Machine-learning estimates, not calculations

ML-r2SCAN+rVV10 gives a film of TaN(11$\bar{2}$0) [P$\bar{6}$2m] on Ni$_3$P(110) a work per unit area to separate the interface into two free surfaces of 2.22 J/m^2.
ML-r2SCAN+rVV10 predicts that P63/mmc Tc(10-10) on Imm2 SrSi6N8(110) (remark: this method failed a lab check: work of separation) has a work per unit area to separate the interface into two free surfaces of 4.04 J/m^2.
ML-r2SCAN+rVV10 gives Pnnm NiSb2(010) on R-3m PtCoO2(0001) a work per unit area to separate the interface into two free surfaces of 3.47 J/m^2.
ML-r2SCAN+rVV10 gives a film of PdTe(10$\bar{1}$0) on SrZnO$_2$(100) (remark: this method failed a lab check: work of separation) a work per unit area to separate the interface into two free surfaces of 0.54 J/m^2.
ML-r2SCAN+rVV10 predicts that a film of SrMoO$_4$(001) on NiWO$_4$(120) has a work per unit area to separate the interface into two free surfaces of 0.82 J/m^2.
ML-r2SCAN+rVV10 gives a film of Fe$_4$N(110) on AlInN$_2$(100) [wurtzite (11-20)] (remark: this method failed a lab check: work of separation) a work per unit area to separate the interface into two free surfaces of 3.32 J/m^2.
ML-r2SCAN+rVV10 predicts that a film of Ni(111) on HfS$_2$(0001) (remark: this method failed a lab check: work of separation) has a work per unit area to separate the interface into two free surfaces of 1.34 J/m^2.
ML-r2SCAN+rVV10 predicts that a film of MoSi$_2$(101) on BeO$_2$H$_2$(011) (remark: this method failed a lab check: work of separation) has a work per unit area to separate the interface into two free surfaces of 0.71 J/m^2.
ML-r2SCAN+rVV10 gives Pm-3m ThTe(110) on I4mm BaSrTi2O6(110) [perovskite (100)] (remark: this method failed a lab check: work of separation) a work per unit area to separate the interface into two free surfaces of 1.84 J/m^2.
ML-r2SCAN+rVV10 gives R-3c LaCuO3(01-12) on P63/mmc WSe2(0001) (remark: this method failed a lab check: work of separation) a work per unit area to separate the interface into two free surfaces of 0.6 J/m^2.
ML-r2SCAN+rVV10 predicts that a film of VIr$_3$(100) on LaGa$_2$(0001) has a work per unit area to separate the interface into two free surfaces of 4.16 J/m^2.
ML-r2SCAN+rVV10 gives a film of K(111) on HgIn(01$\bar{1}$2) a work per unit area to separate the interface into two free surfaces of 0.94 J/m^2.
ML-r2SCAN+rVV10 predicts that a film of TaSe$_3$(001) on InTe(110) has a work per unit area to separate the interface into two free surfaces of 0.52 J/m^2.
ML-r2SCAN+rVV10 gives a film of Ir$_3$Si$_4$(100) on Ti(10$\bar{1}$0) a work per unit area to separate the interface into two free surfaces of 4.47 J/m^2.
ML-r2SCAN+rVV10 predicts that a film of Mg(0001) on Mg$_2$Sn(110) (remark: this method failed a lab check: work of separation) has a work per unit area to separate the interface into two free surfaces of 1.02 J/m^2.
ML-r2SCAN+rVV10 predicts that a film of Pr(0001) on Ta$_3$AlC$_2$(0001) has a work per unit area to separate the interface into two free surfaces of 3.26 J/m^2.